Rough figures, taken from calculations and perturbed at random.

Modelling W_In-Hᵢ in GaInO₄Zn (P2/m, ordered alloy structure) (remark: at or just beyond a band edge in HSE06) with approximate hybrid DFT (HSE06), one finds that the (2+/+) level relative to the valence band maximum is 3.04 eV.
In the case of Ga in a void on the film side of the a-Ti₀.₅₀Si₀.₅₀/Si interface (sample 10, site 1, coordinated by 2 Ti and 8 Si), the n-SBH change from approximate r2SCAN (VASP, relaxed) is about -0.1 eV.
The approximate DFT (r2SCAN) number for the upper-bound estimate of the three-dimensional migration energy barrier of diffusion of interstitial carbon in O₂Zr (P2₁/c, monoclinic, charge state +4) is about 3.00 eV.
Next is Zn substituting for Al, Ga or In at the In₀.₅Al₀.₅P/In₀.₅Ga₀.₅P(001) interface (areal density 1.55 × 10¹⁴ cm⁻²), where approximate DFT (r2SCAN) puts the E(solute at interface) − E(solute in bulk In₀.₅Al₀.₅P) at -0.14 eV.
Approximate hybrid DFT (HSE06) puts the barrier to migration along the (0 0 1) plane for diffusion of interstitial hydrogen in S₂W (P6₃/mmc, bulk 2H, charge state +1) at about 0.4 eV.
Evaluating the E(solute at interface) − E(solute in bulk AlN) for Bi_N at the AlN/GaN(0001) interface (areal density 0.71 × 10¹⁴ cm⁻²) with approximate DFT (r2SCAN) gives -1.8 eV.
The approximate DFT (r2SCAN) result for the site energy inside Si₀.₇₅Ge₀.₂₅ with respect to that inside Si of Sn in place of Ge or Si at the interface of Si0.75Ge0.25 on Si(110) (1.19×10¹⁴ per cm²) (remark: the alloy is an ordered stand-in) is about -0.04 eV.
We consider the KTaO₃/Ag₀.₅K₀.₅TaO₃ heterojunction, coherently strained to (001)-oriented KTaO₃, for which the approximate dielectric-dependent hybrid with spin–orbit coupling valence band step from K₀.₅Ag₀.₅TaO₃ to KTaO₃ is -0.26 eV.
The approximate r2SCAN (VASP, unrelaxed) data give the segregation energy relative to the bulk for Ga in a void on the film side of the a-Ti₀.₅₀Ge₀.₅₀/Ge interface (sample 1, site 1, coordinated by 3 Ti and 5 Ge) as 0.60 eV.
Based on approximate r2SCAN+rVV10 with HSE06 band edges, the valence band step from KI to ZnSnAs₂ for a ZnSnAs₂(110)/KI(110) junction is estimated at 2.2 eV.
Property: valence band step from WSSe to Mo₀.₇₅W₀.₂₅Te₂; system: WSSe on Mo0.75W0.25Te2 (remark: this method failed a lab check: barrier for holes); approximate r2SCAN+rVV10 with HSE06 band edges value: about -0.01 eV.
